Estimated by a model fitted to DFT

[ML-predicted r2SCAN+rVV10] P63/mmc GaS(0001) on I41/amd TbAsO4(100): ideal work of separation (W_sep) = 0.35 J/m^2